Estimated by a model fitted to DFT

F on O's site next to Nb on Hf's site in monoclinic HfO2 was studied in ML-estimated HSE06 (remark: shallow levels aren't counted), where its 0/-2 level, VBM-referenced equals 5.67 eV.
The nearest-neighbour pair of Hf on the Ga sublattice and Ca substituting for Ga in wurtzite GaN was studied in ML-HSE06 (remark: shallow levels aren't counted), where its thermodynamic charge transition level (+1/0) from the valence band equals 0.15 eV.
Phosphorus on the oxygen site next to a copper atom at an interstitial site in α-quartz SiO2 was studied in surrogate HSE06 (remark: shallow levels aren't counted), where its ε(+4/+3) referenced to the valence band edge equals 0 eV.